Properties predicted by machine learning for real and hypothetical materials (not simulated directly)

Task: estimate the ML-HSE06 + spin-orbit coupling result for the junction between In₀.₀₆₂₅Ga₀.₉₃₇₅As₀.₁₂₅Sb₀.₈₇₅ and In₀.₁₈₇₅Ga₀.₈₁₂₅As₀.₃₇₅Sb₀.₆₂₅, pseudomorphic on InP(001) (remark: this method failed a lab check).
Answer: conduction-band edge of In₀.₁₈₇₅Ga₀.₈₁₂₅As₀.₃₇₅Sb₀.₆₂₅ above that of In₀.₀₆₂₅Ga₀.₉₃₇₅As₀.₁₂₅Sb₀.₈₇₅ -0.3 eV

Q: What does ML-HSE06 on a learned potential's paths give for Bi diffusion via vacancies in rhombohedral bismuth telluride in R3̄m (ion charge: 3, path: the easiest)?
A: The migration energy is 1.4 eV.

Task: estimate the ML-r2SCAN with HSE06 band edges result for TaRu/Si (100), with As segregated at the interface (remark: this method failed a lab check).
Answer: Schottky barrier Φn 0.5 eV

Q: What does ML-r2SCAN with HSE06 band edges give for a Mg-site vacancy in rhombohedral IrMg₂H₇ in R3̄m (remark: further charges may be stable)?
A: The (+/0) defect level above the top of the valence band is 1.5 eV.

Q: What does ML-r2SCAN meta-GGA give for monoclinic Na₂CuVO₅H in P2₁/m (T = 300 K)?
A: The isotopically pure κph is 2.2 W/(m·K).

Task: estimate the ML-r2SCAN meta-GGA result for Hf2Au on SiGe(001).
Answer: interfacial energy 0.4 J/m²

Task: estimate the ML-r2SCAN, quasi-harmonic to first order result for trigonal RuMg₂ in P3̄1m.
Answer: mean linear thermal expansion coefficient at 300 K from r2SCAN 12 10⁻⁶/K

Q: What does ML-r2SCAN meta-GGA give for monoclinic MoFe₂Te₄ in C2/m?
A: The incompressibility is 47 GPa.

Q: What does ML-r2SCAN+rVV10 give for monolayer HfS2 on ZrTe2?
A: The unrelaxed work of separation W_sep is 0.2 J/m².

Task: estimate the ML-r2SCAN meta-GGA result for hexagonal TeRh₆Si₄ in P6̄m2.
Answer: estimated band gap Eg 0.0 eV

Q: What does ML-HSE06 hybrid DFT give for triclinic Ba(C₃H₂O₃N₃)₂·2H₂O in P1̄?
A: The estimated band gap Eg is 5.9 eV.

Q: What does ML-r2SCAN+rVV10 with HSE06 band edges give for NaCl (110) covered by Pb (001)?
A: The Schottky barrier Φn is 2.8 eV.

Task: estimate the ML-HSE06 + spin-orbit coupling result for Al0.125Ga0.875P/AlAs0.0625P0.9375 on Al0.625Ga0.375P(110) (remark: this method failed a lab check).
Answer: conduction-band edge of AlAs₀.₀₆₂₅P₀.₉₃₇₅ above that of Al₀.₁₂₅Ga₀.₈₇₅P -0.5 eV

Task: estimate the ML-r2SCAN+rVV10 result for a PdTe (0001)/KTbS₂ (0001) junction, lattice match 3 (remark: this method failed a lab check).
Answer: interfacial work of separation 0.4 J/m²

Q: What does ML-r2SCAN meta-GGA give for trigonal WPt₂₁Mn₅Ac₇ in P3̄m1?
A: The shear modulus is 48 GPa.

Q: What does ML-r2SCAN+D3 give for amorphous Si17Sb8Te75 (remark: a learned potential made the glass)?
A: The formation energy E_f is 0.0 eV per atom.

Task: estimate the ML-r2SCAN meta-GGA result for GdMoB4 in Pbam.
Answer: E_form -0.6 eV per atom

Task: estimate the ML-r2SCAN meta-GGA result for a (132)-oriented orthorhombic In₅PdSc₆ surface in Cmmm.
Answer: E_vac − EF 3.9 eV

Q: What does ML-r2SCAN with HSE06's shift give for amorphous Te57Ti18Nb17Ta8 oxide (remark: a learned potential made the glass; this method failed a lab check)?
A: The estimated Eg (Tauc) is 3.6 eV.

Q: What does ML-r2SCAN and r2SCAN+rVV10 give for monoclinic ordered Mg₀.₅Zn₀.₅ZrTiO₅ in P2₁?
A: The ε(0) is 23.

Q: What does ML-r2SCAN+rVV10 give for Ge–Te–Se–S glass (50 at.% Ge, 25 at.% Te, 10 at.% Se and 15 at.% S) (remark: a learned potential made the glass)?
A: The ΔEf is 0.0 eV per atom.

Q: What does ML-r2SCANh give for Yb3InAgGe3F25 in Pnma?
A: The E_form is -3.2 eV per atom.

Q: What does ML-HSE06 + spin-orbit coupling give for the junction between Ge and Si₀.₈₁₂₅Ge₀.₁₅₆₂₅Sn₀.₀₃₁₂₅, pseudomorphic on Si(001) (remark: this method failed a lab check)?
A: The valence-band edge of Ge above that of Si₀.₈₁₂₅Ge₀.₁₅₆₂₅Sn₀.₀₃₁₂₅ is 0.8 eV.

Task: estimate the ML-r2SCAN meta-GGA result for Cs2PbF6 in P-3m1.
Answer: effective mass of holes 17 mₑ